Estimated by a model fitted to DFT

hexagonal hafnium (0001)/cubic SnF3 (111) junction by estimated r²SCAN+rVV10 (remark: this method failed a lab check: work of separation) => work per unit area to separate the interface into two free surfaces 2.38 J/m2
rhombohedral Zr3O (0001)/tetragonal pentaniobium trisilicide (101) junction by estimated r²SCAN+rVV10 => work per unit area to separate the interface into two free surfaces 4.08 J/m2